Output of a DFT surrogate for known or invented materials (not calculations):

With ML-r2SCAN+rVV10, we obtain for Os(0001) on Li2O(111) (antifluorite structure) (remark: this method failed a lab check) a work of separation of 0.68 J m-2.

With ML-r2SCAN+rVV10, we obtain for M′-fergusonite-type YTaO₄(1̄11) covered by Os(0001) (remark: this method failed a lab check) a work of separation of 1.30 J m-2.

With ML-r2SCAN with HSE06 band edges, we obtain for magnesium at the lanthanum position in hexagonal V₂LaCsO₇ (P6₃/mmc) (remark: further charges may be stable) a (-1/0) thermodynamic transition level above the valence band edge of 1.43 eV.

Calculations on In/Mo site exchange in hexagonal ordered In₀.₅Ga₀.₅Mo₄S₈ (P6̄2c) (charge: 0) with ML-r²SCAN yield a formation energy of a close antisite pair of 3.77 eV.

With ML-r²SCAN, we obtain for a neutral vacancy on the nitrogen sublattice in triclinic ZrBe₄N₄ (P1̄) (at the N-rich extreme) a ΔE_f of 4.06 eV.

Calculations on orthorhombic Zn₆AuAg₅ (Cmmm) with ML-r²SCAN yield an unscreened plasma frequency of 8.55 eV.

With ML-r2SCAN+rVV10 with HSE06 band edges, we obtain for Fd-3m ZnGa2O4(110) on P63mc CdSe(11-20) a valence band discontinuity ΔE_v (positive if higher in ZnGa₂O₄) of -1.98 eV.

Calculations on a monoclinic Sc₂CaSi₂(100) slab (C2/m) with ML-r2SCAN+rVV10 yield a surface energy per unit area of 1.08 J m-2.

Calculations on a neutral vacancy on the magnesium sublattice in monoclinic Mg₂Si₅N₈ (Cc) (at the Mg-rich extreme) with ML-r²SCAN yield a ΔE_f of 6.01 eV.

With ML-r2SCAN+rVV10 with HSE06 band edges, we obtain for Nb(110) on BaF2(111) (fluorite structure) a barrier height Φ_Bn of 2.29 eV.

With ML-r2SCAN+rVV10 with HSE06 band edges, we obtain for TiO₂(110) (rutile type) covered by Ti(0001) a barrier height Φ_Bn of 0.26 eV.

With ML-r2SCAN with HSE06 band edges, we obtain for TiAl2 on Si(110), with segregated Mg (remark: this method failed a lab check) a barrier height Φ_Bn of 0.30 eV.

Calculations on Ge2Te3 (R-3) with ML-r2SCAN+rVV10 yield a G-modulus of 9.3 GPa.

Calculations on an orthorhombic Mo₂WSe₆(010) slab (Cmcm) with ML-r²SCAN yield an E_vac − E_VBM of 5.29 eV.

With ML-r2SCAN+rVV10, we obtain for monolayer Bi₂Te₃ contacted by Ag(100) an energy per unit area to separate the interface into unrelaxed slabs of 0.82 J m-2.

With ML-HSE, we obtain for the (100) surface of K3Na3Ho2Sb2As2O16 (P-1) (from the bulk band edges) (remark: 4f levels left out) an E_vac − E_VBM of 5.83 eV.

Calculations on a monoclinic Ga₃PdDy₂(201̄) slab (Cm) with ML-r²SCAN yield a surface energy per unit area of 1.10 J m-2.

With ML-r2SCAN+rVV10 with HSE06 band edges, we obtain for P63/mmc AlTi4N3(0001) on Fm-3m CaTe(100) (remark: this method failed a lab check) a barrier height Φ_Bn of -0.04 eV.

Calculations on amorphous SiO2/HfO2 with an oxide layer of 75% Tc and 25% La with ML-r²SCAN (remark: a learned potential made the glass; this method failed a lab check; the HfO2 is largely crystalline) yield a threshold voltage shift ΔV_th of -0.355 V.

With ML-HSE06 + spin-orbit coupling, we obtain for GaAs/Al₀.₁₂₅Ga₀.₈₇₅As₀.₆₂₅P₀.₃₇₅ grown on GaAs(110) (remark: this method failed a lab check) a conduction band discontinuity ΔE_c (positive if higher in Al₀.₁₂₅Ga₀.₈₇₅As₀.₆₂₅P₀.₃₇₅) of 0.20 eV.

Calculations on amorphous Zn0.8Hf0.2O1.2 on 4H-SiC with ML-r2SCAN with hybrid band edges (remark: a learned potential made the glass; this method failed a lab check) yield an electron tunneling barrier of -1.24 eV.

With ML-r²SCAN, we obtain for tetragonal Ag₄MgLa (I4̄m2) an unscreened plasma frequency of 4.28 eV.

Calculations on amorphous 81.7GeO₂–18.3In₂O₃ (mol%) with ML-r²SCAN (remark: a learned potential made the glass) yield an ε(0) of 9.8.

With ML-r²SCAN, we obtain for monoclinic Rh₂Cu₄Nd₃ (C2/m) (remark: 4f levels left out) an estimated band gap of 0.00 eV.

Calculations on monoclinic Sm₂Nd₄O₉ (C2/m) with ML-HSE (remark: 4f levels left out) yield an estimated band gap of 5.12 eV.

With ML-r2SCAN+U, we obtain for rhombohedral Cd₃Ni₂O₅ (R3c) a bulk modulus B of 153 GPa.

With an ML model of the study of a defect (r2SCAN, against HSE06's band edges), we obtain for cerium at the scandium position in tetragonal Sc₂O₂Te (I4/mmm) (remark: further charges may be stable) a ΔH_f of the defect at E_F = E_VBM + E_g/2 in its most favorable growth limit of 0.59 eV.

Calculations on SrSmSc3Zn3Ag4 (I4mm) with ML-r²SCAN yield an E_form of -0.29 eV/atom.

With ML-r²SCAN, we obtain for monoclinic Rh₁₉Yb₅P₁₂ (C2/m) an estimated band gap of 0.00 eV.

With ML-r2SCAN+rVV10, we obtain for a monoclinic PdK₂Br₄(201̄) slab (C2/m) an E_vac − E_VBM of 5.73 eV.

Calculations on bilayer LuOCl with ML-r2SCAN+rVV10 (remark: this method failed a lab check) yield a work of separation of 0.295 J m-2.

Calculations on a two-layer V₂Te₂O₇F₂ slab with ML-r2SCAN+rVV10 (remark: this method failed a lab check) yield a work of separation of 0.795 J m-2.